## In0.5Ga0.5As0.5625P0.4375/InxAl1−xAs (x = 0.625) heterojunction, coherently strained to (001)-oriented InP
ML-HSE06 with spin–orbit coupling results
remark: this method failed a lab check
CBO (In0.625Al0.375As − In0.5Ga0.5As0.5625P0.4375): 0.1 eV